Machine-learning estimates (not calculations)

ML-r2SCAN with HSE06 band edges predicts that Pb on Al's site in Al6HfO8(PO4)2 in C2 (remark: further charges may be stable) has a charge-state transition level (0/-1) referenced to the VBM of 2.70 eV.

ML-DD-RSH-CAM gives Ga substituting for As in cubic IrAs₃ in Im-3, no. 204 (remark: further charges may be stable) a charge-state transition level (0/-1) referenced to the VBM of 0.00 eV.

ML-r2SCAN with HSE06 band edges gives interstitial O in Ni2SiO4 in Pnma (remark: further charges may be stable) a charge-state transition level (0/-1) referenced to the VBM of 2.71 eV.

ML-HSE06 hybrid DFT gives an Ag vacancy defect in orthorhombic Cd₄Si₃Ag₈GeTe₈Se₈ in C222, no. 21 (remark: further charges may be stable) a charge-state transition level (0/-1) referenced to the VBM of 0.05 eV.

ML-HSE06 hybrid DFT predicts that S substituting for N in monoclinic BeLiN in P2₁/c, no. 14 (remark: further charges may be stable) has a charge-state transition level (0/-1) referenced to the VBM of 3.71 eV.

ML-DD-RSH-CAM gives a Na interstitial in monoclinic Nb₃NpSr₁₂Na₄O₂₄ in P2₁/c, no. 14 (remark: further charges may be stable) a charge-state transition level (0/-1) referenced to the VBM of 4.88 eV.

ML-HSE06 hybrid DFT gives Au substituting for Al in monoclinic LiAlSe₂O₈ in C2, no. 5 (remark: further charges may be stable) a charge-state transition level (0/-1) referenced to the VBM of 3.57 eV.

ML-r2SCAN with HSE06 band edges gives an Au vacancy defect in monoclinic Au₂CuS₄ in P2/m, no. 10 (remark: further charges may be stable) a charge-state transition level (0/-1) referenced to the VBM of 0.42 eV.

ML-DD-RSH-CAM predicts that Zr substituting for Sc in monoclinic Ga₇ScN₈ in Cm, no. 8 (remark: further charges may be stable) has a charge-state transition level (0/-1) referenced to the VBM of 4.14 eV.

ML-r2SCAN with HSE06 band edges predicts that a N interstitial in triclinic Al₂₇As₂₆N in P1, no. 1 (remark: further charges may be stable) has a charge-state transition level (0/-1) referenced to the VBM of 0.90 eV.

ML-r2SCAN with HSE06 band edges predicts that Ni on Li's site in Li2HgSnTe4 in I-4 (remark: further charges may be stable) has a charge-state transition level (0/-1) referenced to the VBM of 1.58 eV.

ML-HSE06 hybrid DFT predicts that F substituting for O in orthorhombic CdK₂O₂ in Pbcn, no. 60 (remark: further charges may be stable) has a charge-state transition level (0/-1) referenced to the VBM of 2.65 eV.

ML-r2SCAN with HSE06 band edges gives N substituting for S in monoclinic HgCu₂SiSe₃S in Cm, no. 8 (remark: further charges may be stable) a charge-state transition level (0/-1) referenced to the VBM of 0.10 eV.

ML-HSE06 hybrid DFT gives a Pr interstitial in rhombohedral PrSiO₃F in R3m, no. 160 (remark: further charges may be stable; 4f levels left out) a charge-state transition level (0/-1) referenced to the VBM of 6.03 eV.

ML-r2SCAN with HSE06 band edges predicts that a C vacancy defect in carbon nitride imide (C₂HN₃) (remark: further charges may be stable) has a charge-state transition level (0/-1) referenced to the VBM of 2.02 eV.

ML-HSE06 hybrid DFT predicts that N on Gd's site in Gd2NH3 in Pn-3m (remark: further charges may be stable) has a charge-state transition level (0/-1) referenced to the VBM of 0.94 eV.

ML-HSE06 hybrid DFT gives Ge substituting for Mg in tetragonal Cd₄MgTe₅ in I-4m2, no. 119 (remark: further charges may be stable) a charge-state transition level (0/-1) referenced to the VBM of 1.87 eV.

ML-r2SCAN+rVV10 with HSE06 band edges predicts that Al substituting for Ge in orthorhombic CdCu₂GeTe₂Se₂ in Fmm2, no. 42 (remark: further charges may be stable) has a charge-state transition level (0/-1) referenced to the VBM of 0.02 eV.

ML-r2SCAN+rVV10 with HSE06 band edges predicts that a S vacancy defect in trigonal Zn₁₁Na₂S₁₂ in P-3m1, no. 164 (remark: further charges may be stable) has a charge-state transition level (0/-1) referenced to the VBM of 2.72 eV.

ML-DD-RSH-CAM predicts that C substituting for Sb in hexagonal GaNa₃K₆Sb₄ in P6₃/mmc, no. 194 (remark: further charges may be stable) has a charge-state transition level (0/-1) referenced to the VBM of 1.61 eV.

ML-HSE06 hybrid DFT predicts that a N antisite on the Th site in monoclinic VThN₃ in C2/c, no. 15 (remark: further charges may be stable) has a charge-state transition level (0/-1) referenced to the VBM of 1.41 eV.

ML-r2SCAN+rVV10 with HSE06 band edges gives Zn substituting for In in rhombohedral InCdSbTe in R3m, no. 160 (remark: further charges may be stable) a charge-state transition level (0/-1) referenced to the VBM of 0.00 eV.

ML-r2SCAN with HSE06 band edges gives N on O's site in CaAlTaO5 in C2/c (remark: further charges may be stable) a charge-state transition level (0/-1) referenced to the VBM of 2.12 eV.

ML-HSE06 hybrid DFT gives Fe substituting for Ga in tetragonal AlGaAg₂Te₄ in I-4, no. 82 (remark: further charges may be stable) a charge-state transition level (0/-1) referenced to the VBM of 0.36 eV.